Estimates, from a fitted model

ML-estimated volume modulus [GPa]:
ScMg<sub>2</sub>, 51
FeMn<sub>2</sub>, 130
trigonal Bi<sub>2</sub>CaO<sub>6</sub> (P321, #150), 90
Sc<sub>9</sub>TeH<sub>8</sub>, 80
GeS0.12O1.88, 55
CeYbEr2Pt2O10, 150
NdFe2Au2, 100
PO<sub>2</sub>S<sub>2</sub>N<sub>3</sub>, 11
K<sub>0.99</sub>Na<sub>0.01</sub>AlSiO<sub>4</sub>, 58
Ge2OSe, 30
SbIrSn, 140
Mn<sub>5</sub>Sr<sub>6</sub>O<sub>16</sub>, 130
Er<sub>2</sub>Ge<sub>4</sub>N<sub>6</sub>C, 120
CoTe<sub>2</sub>S<sub>5</sub>, 23
orthorhombic Ir<sub>2</sub>SrBaO<sub>6</sub> (Cmmm, #65), 150
tetragonal V<sub>5</sub>RhGd (P4/mmm, #123), 140
SrK<sub>6</sub>Te<sub>3</sub>Cl<sub>20</sub>, 16
CuGe<sub>2</sub>Se<sub>4</sub>, 35
Zn<sub>3</sub>Al<sub>2</sub>Si<sub>3</sub>O<sub>12</sub>, 180
Y<sub>0.06</sub>Sc<sub>0.94</sub>, 55
Al0.792Ga0.008Co6.32W0.88, 210
TlCrTe2, 37
lanthanum dichloride (LaCl<sub>2</sub>), 36
Rb2Si, 12
monoclinic antimony pentafluoride (SbF<sub>5</sub>) (C2/m, #12), 15
AlSe, 30
Cu<sub>3</sub>Ce<sub>3</sub>Na<sub>2</sub>N<sub>2</sub>O<sub>13</sub>, 73
I4/mmm ScGa2Co2N, 170
Y2H4S, 79
Sr<sub>2</sub>B<sub>2</sub>S<sub>5</sub>, 36
SbTe<sub>3</sub>, 29
Zr15Ge4, 110